Learned estimates of DFT results:

Task: estimate the ML model of the study of adsorption in HSE06 (starting from r2SCAN's structures) result for the (1 1 1) facet of tetragonal SrMg2In2 in I4/mmm, tetragonal.
Answer: CH3 adsorption energy (HSE06) 0.57 eV

Task: estimate the ML-RPBE result for the (3 0 -1) facet of monoclinic Cs4Rb2Zn2O5 in C2/m, monoclinic.
Answer: energy of sulfur adsorption with the revised Perdew–Burke–Ernzerhof (RPBE) functional -1.03 eV